Predictions of a model fitted to DFT for known or invented materials (not calculations)

ML-r2SCAN+rVV10 with HSE06 band edges run on Bi2Te3 (C2/m, monoclinic), zirconium replacing bismuth, growth conditions most conducive to defect formation (remark: further charges may be stable) finished: formation energy with the Fermi level at midgap = 0.4 eV
ML-r2SCAN with HSE06 band edges run on Ca3Ge2As4 (P21/c, monoclinic), silver replacing arsenic, growth conditions most conducive to defect formation (remark: further charges may be stable) finished: formation energy with the Fermi level at midgap = 1.6 eV
ML-r2SCAN with HSE06 band edges run on C9H12BIO5 (P-1, triclinic), sulfur replacing iodine, growth conditions most conducive to defect formation (remark: further charges may be stable) finished: formation energy with the Fermi level at midgap = 2.1 eV
ML-r2SCAN with HSE06 band edges run on BaLaAs2Se6 (P21/c, monoclinic), arsenic-site vacancy, growth conditions most conducive to defect formation (remark: further charges may be stable) finished: formation energy with the Fermi level at midgap = 0.8 eV